Estimates for ideal, clean interfaces

When V5Si3(110) [I4/mcm] deposited on Ca3SnO(100) [Pm-3m] is calculated with estimated r2SCAN+rVV10 (remark: this method failed a lab check: work of separation), the ideal work of separation is 1.59 J/m².
We ran estimated r2SCAN+rVV10 on HfO2(001) [P4_2/nmc] deposited on KF(100) [Fm-3m] and found that its ideal work of separation is 0.84 J/m².
We ran estimated r2SCAN+rVV10 on PtIn2(111) [Fm-3m] deposited on CoSi2(111) [Fm-3m] and found that its ideal work of separation is 1.76 J/m².
When MoN(10-10) [P6_3mc] deposited on Ag3PO4(110) [P-43n] is calculated with estimated r2SCAN+rVV10 (remark: this method failed a lab check: work of separation), the ideal work of separation is 1.84 J/m².
We ran estimated r2SCAN+rVV10 on LaSe(100) [Fm-3m] deposited on TlCl(100) [Pm-3m] (remark: this method failed a lab check: work of separation) and found that its ideal work of separation is 0.56 J/m².
When LaRu2(110) [Fd-3m] deposited on CsBr(110) [Pm-3m] is calculated with estimated r2SCAN+rVV10 (remark: this method failed a lab check: work of separation), the ideal work of separation is 0.65 J/m².
We ran estimated r2SCAN+rVV10 on P4/mmm MnGa(001) on Fm-3m Cs2PtCl6(100) (remark: this method failed a lab check: work of separation) and found that its ideal work of separation is 0.46 J/m².
When Cd(0001) [P6_3/mmc] deposited on NaBr(110) [Fm-3m] is calculated with estimated r2SCAN+rVV10 (remark: this method failed a lab check: work of separation), the ideal work of separation is 0.3 J/m².
We ran estimated r2SCAN+rVV10 on PdTe(10-10) [P6_3/mmc] deposited on CuAl2(110) [I4/mcm] and found that its ideal work of separation is 1.52 J/m².
When I4/mcm W5Si3(110) on Im-3m Nb(110) is calculated with estimated r2SCAN+rVV10, the ideal work of separation is 4.73 J/m².
When Dy(10-10) [P6_3/mmc] deposited on ScGe(010) [Cmcm] is calculated with estimated r2SCAN+rVV10, the ideal work of separation is 1.97 J/m².
We ran estimated r2SCAN+rVV10 on Pt2Si3(0001) [P6_3/mmc] deposited on PbTe(100) [Fm-3m] (remark: this method failed a lab check: work of separation) and found that its ideal work of separation is 1.26 J/m².
We ran estimated r2SCAN+rVV10 on Zr(0001) [P6_3/mmc] deposited on ZrN(100) [Fm-3m] and found that its ideal work of separation is 2.97 J/m².
When CsHgF3(100) [Pm-3m] deposited on Lu2O3(100) [Ia-3] is calculated with estimated r2SCAN+rVV10, the ideal work of separation is 2.28 J/m².
When I41/amd TbVO4(110) on I-42d CaGeN2(101) is calculated with estimated r2SCAN+rVV10, the ideal work of separation is 1.46 J/m².
We ran estimated r2SCAN+rVV10 on GeSb2Te4(0001) [R-3m] deposited on MgO2H2(0001) [P-3m1] and found that its ideal work of separation is 0.22 J/m².
When YZn(110) [Pm-3m] deposited on LuRh2(100) [Fd-3m] is calculated with estimated r2SCAN+rVV10, the ideal work of separation is 3.64 J/m².
When MgAg(100) [Pm-3m] deposited on InGaO3(10-12) [P6_3/mmc] is calculated with estimated r2SCAN+rVV10 (remark: this method failed a lab check: work of separation), the ideal work of separation is 2.64 J/m².
When HfZrO4(001) [P2_1] [ferroelectric hafnia (100)] deposited on SiO2(100) [I-42d] is calculated with estimated r2SCAN+rVV10, the ideal work of separation is 2.49 J/m².
We ran estimated r2SCAN+rVV10 on Cmcm ScSi(111) on P4/mmm BaNb4O6(001) and found that its ideal work of separation is 1.61 J/m².
When Pd(100) [Fm-3m] deposited on LaH2(111) [Fm-3m] is calculated with estimated r2SCAN+rVV10, the ideal work of separation is 3.48 J/m².
When Fm-3m SrO(100) on P-3m1 BaMg2P2(0001) is calculated with estimated r2SCAN+rVV10, the ideal work of separation is 1.2 J/m².
We ran estimated r2SCAN+rVV10 on ZrTe2(0001) [P-3m1] deposited on Nb3B2(100) [P4/mbm] and found that its ideal work of separation is 1.74 J/m².
We ran estimated r2SCAN+rVV10 on Fm-3m InTe(100) on I-42m Cu2HgSiTe4(110) (remark: this method failed a lab check: work of separation) and found that its ideal work of separation is 0.45 J/m².
We ran estimated r2SCAN+rVV10 on the Hf(0001)–NbN(001) (rock salt type) interface (remark: this method has passed no lab check, and failed one on pairs that react) and found that its ideal work of separation is 3.14 J/m².
When Nb4N5(100) [I4/m] deposited on TaAs(101) [I4_1md] is calculated with estimated r2SCAN+rVV10, the ideal work of separation is 2.05 J/m².
We ran estimated r2SCAN+rVV10 on YGa2(0001) [P6/mmm] deposited on CaGe2O5(10-1) [P-1] (remark: this method failed a lab check: work of separation) and found that its ideal work of separation is 3.26 J/m².
When P-4m2 InGaSb2(112) [zincblende (110)] on Cc Cu2GeS3(010) is calculated with estimated r2SCAN+rVV10, the ideal work of separation is 0.63 J/m².
We ran estimated r2SCAN+rVV10 on TiAlN2(001) [P4/mmm] [rock salt (100)] deposited on Co2MnGe(111) [Fm-3m] and found that its ideal work of separation is 3.81 J/m².
When HfTe5(010) [Cmcm] deposited on CaZn2P2(0001) [P-3m1] is calculated with estimated r2SCAN+rVV10 (remark: this method failed a lab check: work of separation), the ideal work of separation is 0.3 J/m².
When HfH2(101) [I4/mmm] deposited on CuTe(001) [Pmmn] is calculated with estimated r2SCAN+rVV10, the ideal work of separation is 0.81 J/m².
We ran estimated r2SCAN+rVV10 on Ni3Si(100) [Pm-3m] deposited on NdOCl(001) [P4/nmm] (remark: this method failed a lab check: work of separation) and found that its ideal work of separation is 0.77 J/m².